ML estimates for possibly hypothetical materials:

With ML-DFT-r2SCAN, we obtain for V2O2(CF2) (space group P-3m1) a hole mass of 11 m_e. Calculations on IrIn3 (space group Cmcm) with ML-DFT-r2SCAN yield a predicted band gap of 0.0 eV. With an ML model of a dielectric-dependent hybrid+SOC, we obtain for the interface of β-Al1.25In0.25Ga0.5O3 with β-Ga1.5In0.5O3 on β-Ga2O3(010) (remark: this method failed a lab check) a hole barrier from the first layer into the second of -0.2 eV. With ML-DFT-r2SCAN, we obtain for the (100) facet of CoGeSi4 (space group P4/mmm) a surface energy of 1.2 J/m2. Calculations on Sm at the Ti position in titanium orthosilicate (TiSiO4) (space group F-43m) with ML-DFT-HSE06 (remark: further charges may be stable; 4f levels left out) yield a transition level above valence band (0/-1) of 1.3 eV. Calculations on VB(010) [Cmcm] deposited on Sr2Nb2O7(010) [Cmc2_1] with ML-r2SCAN+rVV10 (remark: this method failed a lab check) yield a work of separation of 2.0 J/m². Calculations on amorphous Co65N4P21Ta10 with ML-DFT-r2SCAN (remark: a learned potential made the glass) yield a formation energy of -0.2 eV/atom. Calculations on Al at the Be position in BeSiNP (space group Cc) with ML-r2SCAN with HSE06 band edges (remark: further charges may be stable) yield a transition level above valence band (+1/0) of 2.5 eV. Calculations on paired C-on-Zr and Zr-on-C antisites in Zr3TaC4 (space group Pm-3m) (charge: 0) with ML-DFT-r2SCAN yield an energy to exchange two nearby atoms of 13.7 eV. Calculations on the (01-12) facet of NbSb6O12 (space group R-3) with ML-RPBE yield an adsorption energy of H by RPBE of -0.1 eV. With ML-r2SCAN with HSE06's shift, we obtain for amorphous Ge60Hf22Mg18 oxide (remark: a learned potential made the glass; this method failed a lab check) a predicted Tauc gap of 4.7 eV. Calculations on K0.5Ag0.5Ta0.5Nb0.5O3/CaHfO3 on Ba0.5Ca0.5Hf0.75Ge0.25O3(001) with an ML model of a dielectric-dependent hybrid+SOC (remark: this method failed a lab check) yield a hole barrier from the first layer into the second of 0.7 eV. With ML-DFT-r2SCAN, we obtain for amorphous Cu62La25Si13 oxide (remark: a learned potential made the glass) a static dielectric constant of 15. Calculations on the Co2FeAl(110) [Fm-3m]/As2Te3(100) [C2/m] interface with ML-r2SCAN+rVV10 with HSE06 band edges (remark: this method failed a lab check) yield an electron barrier of 0.2 eV. With an ML model of a dielectric-dependent hybrid+SOC, we obtain for Na0.5Ag0.5SbO3/PbTiO3 on NdScO3(001) (remark: this method failed a lab check) an electron barrier from the first layer into the second of 1.5 eV. Calculations on Co(SeO4)F (space group C2/c) with ML-r2SCAN+U and HSE06 yield a static dielectric constant of 10.